Q: What does ML-r2SCAN+rVV10 with HSE06 band edges give for Imma Zn2SnO4(001) [spinel (100)] on R-3m CdCN2(01-12), fit 3?
A: The VBO (Zn2SnO4 − CdCN2) is -0.8 eV.

Q: What does ML-r2SCAN+rVV10 give for the (1 1 0) monoclinic HgTeSe2 surface (P21/c, No. 14)?
A: The surface formation energy is 0.3 J/m^2.

Q: What does ML-HSE give for Rb2NiGeO4 (C2/m)?
A: The predicted bandgap energy is 4.2 eV.

Task: estimate the ML-HSE result for triclinic Sr2Co(PoO3)3 (P-1, No. 2).
Answer: ε_inf 4.3

Q: What does ML-r2SCAN+rVV10 with HSE06 band edges give for cubic PtSn2 (110) on a cubic gallium phosphide (111)B substrate (remark: this method failed a lab check)?
A: The Schottky barrier Φn is 1.5 eV.

Q: What does ML-r2SCAN with HSE06 band edges give for gadolinium monosilicide on Ga2AsP (110) (remark: this method failed a lab check; 4f levels left out)?
A: The Schottky barrier Φn is 0.9 eV.

Task: estimate the ML-HSE06 + spin-orbit coupling result for an In0.5625Ga0.4375As/cadmium telluride heterostructure, (001) orientation, at the in-plane lattice constant of GaSb (remark: this method failed a lab check).
Answer: VBO (In0.5625Ga0.4375As − CdTe) 0.0 eV

Q: What does ML-HSE give for monoclinic K2WO3S (C2/m, No. 12)?
A: The predicted bandgap energy is 4.6 eV.

Task: estimate the ML-HSE result for tetragonal Na2TiGeS5 (I4/m, No. 87).
Answer: ε_inf 5.7

Task: estimate the ML-r2SCAN+rVV10 with HSE06 band edges result for monolayer TiS3 on MoSi2(110) (remark: this method failed a lab check).
Answer: Schottky barrier Φn 0.2 eV

Q: What does ML-r²SCAN give for melt-quenched amorphous Ta0.45Si0.34Ti0.11Y0.1O1.66N0.34 (remark: a learned potential made the glass)?
A: The formation energy is -2.7 eV atom⁻¹.

Task: estimate the ML model of the study of adsorption in HSE06 (starting from r2SCAN's structures) result for the (4 0 -1) monoclinic Be4Ge3As2P6 surface (Cm, No. 8).
Answer: sulfur adsorption energy calculated with the HSE06 hybrid functional -0.7 eV

Q: What does ML-r2SCAN+rVV10 give for triclinic YSc2Al3Se9 (P-1, No. 2) (at 300 K)?
A: The κL (isotopically pure) is 1.7 W/(m·K).

Task: estimate the ML-r²SCAN result for orthorhombic Tl2BeF4 (Pnma, No. 62).
Answer: static εr 22

Task: estimate the ML-r2SCAN with HSE06 band edges result for TaPd2 on GaAs(110) (remark: this method failed a lab check).
Answer: Schottky barrier Φn 0.6 eV

Task: estimate the ML-r2SCAN+rVV10 result for amorphous Al47W45Si8 oxynitride with 50% N (remark: a learned potential made the glass).
Answer: Young's modulus E 142 GPa